Approximate values: calculated results with some random noise added.

Turning to GaTe on BiTeI, the approximate r²SCAN+rVV10 with HSE06 band edges electron barrier from the lower sheet into the upper amounts to 1.1 eV.
When MoSSe on WSi2N4 is treated with approximate r²SCAN+rVV10 with HSE06 band edges, the electron barrier from the lower sheet into the upper is about -0.2 eV.
If approximate r²SCAN+rVV10 with HSE06 band edges is used for a carbon monofluoride/molybdenum ditelluride van der Waals heterostructure, the resulting electron barrier from the lower sheet into the upper is -0.31 eV.
For a system consisting of an indium monoselenide/phosphorene van der Waals heterostructure, the approximate r²SCAN+rVV10 with HSE06 band edges electron barrier from the lower sheet into the upper is about -0.37 eV.
In approximate r²SCAN+rVV10 with HSE06 band edges, the electron barrier from the lower sheet into the upper associated with a bismuth oxyiodide/MoSi₂N₄ van der Waals heterostructure is -1.8 eV.
We consider a MoTeS/Mo₀.₇₅W₀.₂₅Te₂ van der Waals heterostructure, for which the approximate r²SCAN+rVV10 with HSE06 band edges electron barrier from the lower sheet into the upper is about -0.9 eV.
In this work, the electron barrier from the lower sheet into the upper for PtTe2 on HfSeS (remark: unreliable, as it has next to no gap) at the approximate r²SCAN+rVV10 with HSE06 band edges level is about 0.4 eV.
When a platinum diselenide/tin disulfide van der Waals heterostructure is treated with approximate r²SCAN+rVV10 with HSE06 band edges, the electron barrier from the lower sheet into the upper is about 0.72 eV.
Approximate r²SCAN+rVV10 with HSE06 band edges predicts the electron barrier from the lower sheet into the upper for BiI3 on GeSe to be about -1.81 eV.
Entry for a hafnium disulfide/WSi₂N₄ van der Waals heterostructure: approximate r²SCAN+rVV10 with HSE06 band edges electron barrier from the lower sheet into the upper = about -1.79 eV.
This section concerns WS2 on Mo0.25W0.75Te2, whose electron barrier from the lower sheet into the upper in approximate r²SCAN+rVV10 with HSE06 band edges is about 0.0 eV.
For a bismuth telluride/MoSSe van der Waals heterostructure, the electron barrier from the lower sheet into the upper at the approximate r²SCAN+rVV10 with HSE06 band edges level of theory is -1.26 eV.
For the electron barrier from the lower sheet into the upper for a MoSSe/WSi₂N₄ van der Waals heterostructure, the approximate r²SCAN+rVV10 with HSE06 band edges value is about -0.69 eV.
Note that the approximate r²SCAN+rVV10 with HSE06 band edges electron barrier from the lower sheet into the upper for a scandium oxybromide/cadmium bromide van der Waals heterostructure is about 0.7 eV.
Using approximate r²SCAN+rVV10 with HSE06 band edges, we find that the electron barrier from the lower sheet into the upper for a lanthanum oxychloride/tungsten disulfide van der Waals heterostructure is about 2.11 eV.
